Estimates, from a fitted model

ML-estimated thermal conductivity k [W m⁻¹ K⁻¹]
Zr0.94Y0.06O1.926 | 4.26
Cu₃NbS₂.₇₉Se₁.₂₁ | 2.90
Sr(HO)₂ | 8.1
Tl₂InSb₃ | 0.94
Tb2ZnIrS6 | 1.89
NaV₃Ge [R3̄] | 6.0
ZrZnSe₃ [Pnma] | 1.36
rubidium tribromide | 0.451
ZrCoCd [F-43m] | 13.7
Ca₂Zn₄Sn₃P₈ | 1.98
Na₂TbScF₈ | 2.86
RbInTe2 | 0.94
CeSrP2 | 2.43
LiNiF₃ | 4.29
CuIr₀.₉P₀.₁S₃ [R3̄] | 4.17
CuSbSF2 [Cmcm] | 0.98
AlSe0.5Te0.5 [P63/mmc] | 7.7
Nd₈Ta₇S₂₂ | 1.67
NdGa0.95Sb0.05O3 | 4.75
Ba2SrF6 | 3.13
Ga₀.₉₄In₀.₀₆As | 15.8
Ba₂TaN₃ | 2.24
Ge₂Bi₃Te₇Ag | 0.54
NiSbMo | 12.6
KAs₂H₃Cd₆ [P2₁/c] | 1.17
ScCrSeO | 3.54
Y₃Fe₅S₁₂ | 2.91
MgWH₂O₅ | 2.45
Cu₀.₇₄₈K₀.₁₃₂Ag₀.₁InTe₂ | 1.35
InN0.8O0.2 | 21.9
Ge₂Ru | 6.1
RbGaTe₂ [C2/c] | 1.23